A fitted model's guesses for materials that may not exist (not simulated directly)

- hexagonal Ba2CuZn2N3 [P63/mmc, No. 194], interchange of one Cu atom and one Zn atom, charge: 0: ML-r2SCAN formation energy of a pair of neighbouring anti-site defects 0.80 eV
- chalcopyrite silver aluminum ditelluride, interchange of one Ag atom and one Al atom, charge: 0: ML-r2SCAN+rVV10 formation energy of a pair of neighbouring anti-site defects 1.43 eV
- rhombohedral MgCu5 [R32, No. 155], interchange of one Cu atom and one Mg atom, charge: 0: ML-r2SCAN formation energy of a pair of neighbouring anti-site defects 0.31 eV
- tetragonal LaZnGa6 [P4/mmm, No. 123], interchange of one Ga atom and one Zn atom, charge: 0: ML-r2SCAN formation energy of a pair of neighbouring anti-site defects 0.14 eV
- MgCdHg2Se4 [P-1], Hg and Cd on each other's sites, charge: 0: ML-r2SCAN formation energy of a pair of neighbouring anti-site defects -0.04 eV
- orthorhombic LiBaAlTe3 [Cmcm, No. 63], interchange of one Al atom and one Ba atom, charge: 0: ML-r2SCAN+rVV10 formation energy of a pair of neighbouring anti-site defects 2.53 eV
- triclinic Fe3OsO7 [P-1, No. 2], interchange of one Fe atom and one Os atom, charge: 0: ML-r2SCAN+U formation energy of a pair of neighbouring anti-site defects 0.61 eV
- hexagonal Sc5ZnSn3 [P63/mcm, No. 193], interchange of one Sn atom and one Zn atom, charge: 0: ML-r2SCAN formation energy of a pair of neighbouring anti-site defects 0.92 eV